# Output of a DFT surrogate

[ML-r2SCAN] Al4GeO8 (P-4m2), Ge–Al exchange defect, charge: 0: formation energy of a pair of neighbouring anti-site defects = 0.65 eV
[ML-r2SCAN] Y2Cr4O15 (P21/c), Cr and Y on each other's sites, charge: 0: formation energy of a pair of neighbouring anti-site defects = 4.51 eV
[ML-r2SCAN] TiCoB4 (Pbam), B–Co exchange defect, charge: 0: formation energy of a pair of neighbouring anti-site defects = 3.41 eV
[ML-r2SCAN] ZrPdPtZn (I-4m2), Pt and Zr on each other's sites, charge: 0: formation energy of a pair of neighbouring anti-site defects = 2.56 eV